Machine-learning estimates, not calculations

According to surrogate r2SCAN+rVV10, Fm-3m NbN(100) on P4/nmm NdOBr(001) (remark: this method failed a lab check: work of separation) has a work of separation of 0.45 J/m². According to surrogate r2SCAN+rVV10, Cmcm TaB(111) on Fm-3m ScSe(100) has a work of separation of 1.85 J/m². At the surrogate r2SCAN+rVV10 level, the Th3N4(0001)/LaCuOS(001) interface shows a work of separation of 1.35 J/m². At the surrogate r2SCAN+rVV10 level, the SrHg(110)/Bi2O2Se(112) interface (remark: this method failed a lab check: work of separation) shows a work of separation of 1.58 J/m². At the surrogate r2SCAN+rVV10 level, P6/mmm YCo5(11-21) on Cmcm BaPd(010) shows a work of separation of 2 J/m². At the surrogate r2SCAN+rVV10 level, the VB2(10-12)/Ag(111) interface shows a work of separation of 2.41 J/m². According to surrogate r2SCAN+rVV10, the YSi(001)/FePt(001) interface has a work of separation of 3.52 J/m². According to surrogate r2SCAN+rVV10, the Al(110)/NdPt2(110) interface has a work of separation of 3.75 J/m². At the surrogate r2SCAN+rVV10 level, the W2C(010)/GdAlO3(001) interface (remark: this method failed a lab check: work of separation) shows a work of separation of 2.62 J/m². According to surrogate r2SCAN+rVV10, the PaN(111)/Al4CO4(110) interface (remark: this method failed a lab check: work of separation) has a work of separation of 1.86 J/m². At the surrogate r2SCAN+rVV10 level, Os(0001) deposited on Li2O(111) (remark: this method failed a lab check: a work of adhesion's change between two substrates) shows a work of separation of 0.84 J/m². At the surrogate r2SCAN+rVV10 level, the AgCuS(001)/Ge(111) interface shows a work of separation of 1.74 J/m². According to surrogate r2SCAN+rVV10, the Tc(0001)/LaSe(100) interface has a work of separation of 2.06 J/m². At the surrogate r2SCAN+rVV10 level, TiAl(101) deposited on α-cristobalite-structured SiO2(001) (remark: this method failed a lab check: a work of adhesion's change between two substrates) shows a work of separation of 2.42 J/m². According to surrogate r2SCAN+rVV10, R-3m Pt2Te3(0001) on Fm-3m Pd(111) has a work of separation of 2 J/m². According to surrogate r2SCAN+rVV10, Ba(110) deposited on Mg-terminated MgB2(0001) (remark: this method has passed no lab check, and failed one on pairs that react) has a work of separation of 1.07 J/m². At the surrogate r2SCAN+rVV10 level, Na(110) deposited on Nb2C(01−12) (remark: this method has passed no lab check, and failed one on pairs that react) shows a work of separation of 1.13 J/m². According to surrogate r2SCAN+rVV10, the Na(110)/RuTe2(110) interface (remark: this method failed a lab check: work of separation) has a work of separation of 1.29 J/m². According to surrogate r2SCAN+rVV10, the Fe(100)/ZrSiS(001) interface has a work of separation of 1.76 J/m². At the surrogate r2SCAN+rVV10 level, the Cu(100)/BaHfN2(001) interface (remark: this method failed a lab check: work of separation) shows a work of separation of 0.97 J/m². At the surrogate r2SCAN+rVV10 level, the Mg2Si(111)/AlAs(110) interface shows a work of separation of 0.77 J/m². At the surrogate r2SCAN+rVV10 level, Pnma ZrPtGe(001) on I4/mmm Bi2O2Te(101) (remark: this method failed a lab check: work of separation) shows a work of separation of 1.63 J/m². At the surrogate r2SCAN+rVV10 level, Nb(110) on TiO2-ended SrTiO3(001) (cubic perovskite structure) (remark: this method failed a lab check: a work of adhesion's change between two substrates) shows a work of separation of 2.76 J/m². According to surrogate r2SCAN+rVV10, Pm-3m NiAl(110) on Cmc21 SrBi2Ta2O9(100) (remark: this method failed a lab check: work of separation) has a work of separation of 1.86 J/m². At the surrogate r2SCAN+rVV10 level, the Cu(111)/BaI2(100) interface (remark: this method failed a lab check: work of separation) shows a work of separation of 0.57 J/m². At the surrogate r2SCAN+rVV10 level, the MgCu2(111)/AlSb(111)B interface (remark: this method failed a lab check: work of separation) shows a work of separation of 1.9 J/m². According to surrogate r2SCAN+rVV10, Cmcm SrSn(001) on R-3c CaCO3(10-11) (remark: this method failed a lab check: work of separation) has a work of separation of 0.78 J/m². At the surrogate r2SCAN+rVV10 level, the rhombohedral GeTe(11-20)/tetragonal BaTiO3(210) interface shows a work of separation of 0.86 J/m². At the surrogate r2SCAN+rVV10 level, the MoB2(10-11)/W2C(101) interface shows a work of separation of 5.28 J/m². According to surrogate r2SCAN+rVV10, NiAl(110) deposited on Sn-terminated Zr2SnC(0001) (remark: this method has passed no lab check, and failed one on pairs that react) has a work of separation of 2.35 J/m². At the surrogate r2SCAN+rVV10 level, the V3Si(100)/MgPd(110) interface shows a work of separation of 3.01 J/m². At the surrogate r2SCAN+rVV10 level, the RuO2(110)/FePt(100) interface shows a work of separation of 2.8 J/m².